Properties predicted by machine learning for materials that may not exist (not simulated directly):

Within ML-r2SCAN meta-GGA, a (101) slab of Co3Rb2S4 (Ibam) (from the bulk band edges) is found to have a CBM depth below vacuum of 3.4 eV.
A (10-13) slab of AlSc2F9 (P-3m1) (from the bulk band edges) was studied in ML-r2SCAN meta-GGA, where its CBM depth below vacuum equals 4.1 eV.
Within ML-r²SCAN+U, a (001) slab of NiAs2O6 (P42/mnm) (from the bulk band edges) is found to have a CBM depth below vacuum of 4.8 eV.
Within ML-HSE06 hybrid DFT, the (310) surface of Cu2MgSiTeSe3 (Cm) (from the bulk band edges) is found to have a CBM depth below vacuum of 3.9 eV.
A (01-15) slab of WSrZn2O6 (R-3) (from the bulk band edges) was studied in ML-r2SCAN meta-GGA, where its CBM depth below vacuum equals 3.5 eV.
Within ML-HSE06 hybrid DFT, a (100) slab of MoNdO4Br (C2/m) (from the bulk band edges) (remark: 4f levels left out) is found to have a CBM depth below vacuum of 5.3 eV.
The (110) surface of Zn2Pt3O8 (P4332) (from the bulk band edges) was studied in ML-HSE06 hybrid DFT, where its CBM depth below vacuum equals 4.5 eV.
Within ML-HSE06 hybrid DFT, a (011) slab of CaNa2GeO4 (Pmn21) (from the bulk band edges) is found to have a CBM depth below vacuum of 0.6 eV.